Machine-learning estimates, not calculations

At the estimated r²SCAN+rVV10 level, rhombohedral NaYS2(10-14) on cubic ZnGa2O4(110) shows a work of separation (WoS) of 1.2 J m-2.
At the estimated r²SCAN+rVV10 level, cubic InAs(100) on rhombohedral KBiS2(10-14) shows a work of separation (WoS) of 0.7 J m-2.
According to estimated r²SCAN+rVV10, cubic CsCl(100) on cubic AlAs(110) has a work of separation (WoS) of 0.7 J m-2.
According to estimated r²SCAN+rVV10, hexagonal Cd(10-10) on orthorhombic IrSi(010) has a work of separation (WoS) of 2.4 J m-2.